ML estimates

The (1 0 0) face of KYCdCl₆ (space group P2₁/m, No. 11) was studied in ML-r2SCAN+rVV10, where its E_vac − E_VBM equals 7.27 eV.